Surrogate-model predictions for known or invented materials:

Nb3Cr2C4 (C2/m) / ML-r2SCAN meta-GGA / predicted band gap: 0.00 eV
WIn6O12 (R-3), Cl_O defect / ML-r²SCAN with HSE06 band edges (remark: further charges may be stable) / transition level above valence band (+1/0): 3.59 eV
amorphous Si51B22Zr21In6 oxide / ML-r²SCAN+rVV10 (remark: a learned potential made the glass) / density: 3.02 g/cm³
monolayer SnSe2 on Rh(111) / ML-r²SCAN+rVV10 / unrelaxed work of separation: 3.25 J/m²
AgAuV2O6 (Cmcm) / ML-HSE06 hybrid DFT / electronic permittivity: 4.58
Na2B2S5 (Cmcm) / ML-HSE06 hybrid DFT / electronic permittivity: 3.52
melt-quenched amorphous Ta2O5-Al2O3 (46 mol% Al2O3, balance Ta2O5) / an ML model of a learned potential / density: 5.54 g/cm³
Y4P3 (R-3m), (01-18) face / ML-r2SCAN meta-GGA / work function: 3.23 eV
Mg2Ti6Al7Fe5Ir (P1) / ML-r2SCAN meta-GGA / shear modulus: 77 GPa
Cr2N (P-3m1), vacancy-mediated Cr self-diffusion, path: the easiest / ML-r²SCAN on a learned potential's paths / migration barrier: 1.83 eV
ZrPb3O5 (I4mm), Vac_Zr defect, in the growth that favours it most / ML-r²SCAN+rVV10 with HSE06 band edges (remark: further charges may be stable) / formation energy with Fermi level in mid gap: 2.26 eV
Zn2P (P42/mnm), (1 0 0) face / ML-r2SCAN meta-GGA / surface energy: 0.49 J/m²